Estimates, from a fitted model

Columns: ML-estimated Debye temperature [K]; ML-estimated thermal conductivity [W/(cm K)]; ML-estimated compression modulus [GPa]; ML-estimated atomic volume Ω [Å³]
Ce(Sb3Pd)4 (No. 204) | 220 0.049 81 24.6
LuAgPt4 | 250 0.18 198 16.90
Co7V3 (No. 217) | 450 0.15 208 11.44
CrIS | 220 0.036 18.7 25.0
LaRh2Ge2 | 310 0.18 115 18.39
Hf2B3 | 610 0.65 236 11.01
LuTaCu4 | 270 0.27 134 15.09
CeCd2.76P0.24 | 190 0.13 61 24.2
NiMo2O7 (No. 14) | 350 0.033 47.8 14.55
YSnPd | 270 0.16 98 21.6
NbTaNi6 | 410 0.43 212 12.31
BaCoRuAs2 | 280 0.12 72 20.4
BaNiSe2 | 240 0.012 41.4 24.4
Rh0.85C0.15Sb | 280 0.058 139 18.36
O5Br2 | 220 0.022 17.1 15.94
Er2AgGe2 | 290 0.13 92 20.8
Nb0.8Hf0.2 (No. 229) | 230 0.24 151 18.82
Co8NbS8 | 420 0.029 115 14.38
La0.9Pr0.1OBiSe2 | 200 0.013 60 24.7
Y2Al12Pt | 440 0.23 93 18.25
Bi5Ho3O12 (No. 53) | 280 0.014 76 15.84
Fe3IrSn | 280 0.11 156 14.21
Ca2YIrO6 | 460 0.032 153 12.63
EuYCuAgSn2 | 260 0.020 62 23.5